Estimated by a model fitted to DFT

tetragonal Cu2CdSiTe4(110) grown on rhombohedral AlF3(11-20)
functional: estimated r2SCAN+rVV10
work of separation (WoS): 0.24 J/m²

La(111) coating on Al-terminated Ti2AlN(0001)
functional: estimated r2SCAN+rVV10
remark: this method has passed no lab check, and failed one on pairs that react
interfacial cleavage energy: 2.35 J/m²